Surrogate-model predictions

Formula, Space group, Case, Functional, Remark, Result
monoclinic ZrO2, -, Ru_i in the 0 charge state, ML-r2SCAN, -, energy barrier for diffusion (excluding formation) 2.51 eV
monoclinic HfO2, -, V_O-K_i pair, ML-estimated HSE06, -, association energy for v_O(0) + K_i(+1) → v_O–K_i(+1) 0.66 eV
silicon, -, Si-site I with an adjacent Si vacancy in the -1 charge state, ML-estimated r2SCAN, -, energy barrier for diffusion (excluding formation) 1.75 eV
wurtzite GaN, P63mc, I occupying one N site directly beside Mn at a site normally held by Ga, ML-estimated HSE06, shallow levels aren't counted, transition level for +2/+1 relative to the VBM 0.87 eV
bixbyite In2O3, -, 1NN complex of substitutional Y on the In site with one N atom in place of a host O atom, estimated HSE06, -, binding energy (positive if they attract) (N_O(+3) + Y_In(0) → N_O–Y_In(+3)) 0.01 eV
c-BAs, -, Zn_B-Zn_B pair, ML-HSE06, -, binding energy of the complex formed via Zn_B(-1) + Zn_B(+1) → Zn_B–Zn_B(0) 0.54 eV
bixbyite Sc2O3, -, Al_Sc-V_Sc pair, ML-estimated HSE06, -, "complex binding energy, Al_Sc(0) + v_Sc(-3) → Al_Sc–v_Sc(-3) 0.38 eV"
rutile SnO2, -, single Cd atom replacing Sn and the Ga_Sn substitutional defect on neighbouring sites, ML-estimated HSE06, -, energy gain upon Cd_Sn(0) + Ga_Sn(0) → Cd_Sn–Ga_Sn(0) 0.87 eV
rutile GeO2, P42/mnm, Mg-on-Ge substitution next to the Al_Ge substitutional defect, ML-HSE06, -, "complex binding energy, Al_Ge(0) + Mg_Ge(0) → Al_Ge–Mg_Ge(0) 0.83 eV"
zinc-blende GaAs, F-43m, hafnium in place of one gallium atom next to a vacant gallium site, ML-predicted HSE06, -, charge-neutral pair binding energy 1.64 eV
α-quartz SiO2, -, F on O's site next to interstitial O, ML-estimated HSE06, shallow levels aren't counted, distance of the +1/0 level below the conduction band 6.29 eV
sinoite (Si2N2O), -, Ag on the Si sublattice directly beside one Te atom in place of a host O atom, ML-estimated HSE06, -, reaction energy gain for Ag_Si(+1) + Te_O(+2) → Ag_Si–Te_O(+3) 4.33 eV
Al2O3, R-3c, "Sn_i carrying total charge +2, corundum", ML-estimated HSE06, -, kinetic barrier to long-range diffusion 2.49 eV
hexagonal La2O3, P-3m1, nearest-neighbour configuration of a single Li interstitial and the W-on-La substitution, ML-estimated HSE06, shallow levels aren't counted, ε(0/-1) − E_V 4.44 eV
wurtzite AlN, -, nearest-neighbour configuration of Sn on the Al sublattice and a single Fe atom replacing Al, ML-estimated HSE06, -, binding energy for E_F pinned at the conduction band's bottom -0.11 eV
anatase TiO2, -, interstitial Li atom as a nearest neighbour of a single Li interstitial, surrogate HSE06, -, charge-neutral pair binding energy -0.03 eV